Estimates for ideal, clean interfaces

ML-r²SCAN+rVV10 gives the KLuS₂(101̄4)/Cu₂CdSiTe₄(110) interface a work of separation of 0.5 J m⁻².

ML-r²SCAN+rVV10 gives the ScB₁₂(110)/Na₂Te(110) interface (remark: this method failed a lab check: work of separation) a work of separation of 1.2 J m⁻².

ML-r²SCAN+rVV10 gives the Nb₃B₄(001)/LuNbO₄(010) interface (remark: this method failed a lab check: work of separation) a work of separation of 1.79 J m⁻².

ML-r²SCAN+rVV10 gives R-3m PdCoO2(0001) on P6322 BaAl2O4(0001) (remark: this method failed a lab check: work of separation) a work of separation of 2.14 J m⁻².

ML-r²SCAN+rVV10 gives the LaMg₂(100)/Ti₂C(110) interface a work of separation of 2.74 J m⁻².

ML-r²SCAN+rVV10 predicts that Pm-3m ErMg(100) on Fd-3m ZrW2(100) has a work of separation of 3.85 J m⁻².

ML-r²SCAN+rVV10 predicts that I41/amd Mo2N(100) on Pm-3m CoAl(110) has a work of separation of 3.55 J m⁻².

ML-r²SCAN+rVV10 predicts that the AuSn(0001)/Nb₅Ge₃(211) interface has a work of separation of 2.87 J m⁻².

ML-r²SCAN+rVV10 gives the Re(101̄0)/RbDyO₂(0001) interface (remark: this method failed a lab check: work of separation) a work of separation of 0.48 J m⁻².

ML-r²SCAN+rVV10 gives the Pt₂Ge₃(100)/6H SiC(0001)B interface (remark: this method failed a lab check: work of separation) a work of separation of 3.28 J m⁻².

ML-r²SCAN+rVV10 predicts that the perovskite CaSnO₃(010)/RuS₂(100) interface has a work of separation of 1.26 J m⁻².

ML-r²SCAN+rVV10 gives the NbAu₂(112̄0)/Au(110) interface a work of separation of 2.85 J m⁻².

ML-r²SCAN+rVV10 gives the Cr(100)/orthorhombic SrZrO₃(010) interface (remark: this method failed a lab check: work of separation) a work of separation of 1.92 J m⁻².

ML-r²SCAN+rVV10 predicts that the LaRu₂(111)/MnPt(110) interface has a work of separation of 3 J m⁻².

ML-r²SCAN+rVV10 gives the VH₂(111)/Cu(110) interface a work of separation of 2.35 J m⁻².

ML-r²SCAN+rVV10 predicts that Fm-3m Rb2SnCl6(110) on Fm-3m Cs2PtCl6(110) has a work of separation of 0.38 J m⁻².